Estimates for ideal, clean interfaces

monoclinic BaBiO3(111)/cubic InP(110) junction; estimated r2SCAN+rVV10; work of separation (WoS): 1.86 J/m2